{"formula": "Zn3BeTe4", "sg": "Pmma", "xc": "ML-HSE06", "clamped-ion dielectric permittivity ε(∞)": 7.2}
{"formula": "ZnPt(CO)4", "sg": "P42/mcm", "xc": "ML-r2SCAN", "clamped-ion dielectric permittivity ε(∞)": 2.8}
{"formula": "Ra3Sr3Sb4O16", "sg": "P21", "xc": "ML-r²SCAN0", "clamped-ion dielectric permittivity ε(∞)": 3.3}
{"formula": "SrNbVO6", "sg": "C2", "xc": "ML-HSE06", "clamped-ion dielectric permittivity ε(∞)": 4.0}
{"formula": "AlZn6BN6", "sg": "P-1", "xc": "ML-HSE06, on the structure from r²SCANh", "high-frequency dielectric constant (HSE06)": 5.5}
{"formula": "Fr3InAs2", "sg": "P-1", "xc": "ML-r²SCAN and r²SCAN+rVV10", "clamped-ion dielectric permittivity ε(∞)": 7.2}
{"formula": "C10H9ClN2O4", "sg": "Pc", "xc": "ML-r2SCAN", "r2SCAN high-frequency relative permittivity": 3.0}
{"formula": "Ag2BeGeS4", "sg": "Pmn21", "xc": "ML-HSE06", "clamped-ion dielectric permittivity ε(∞)": 5.8}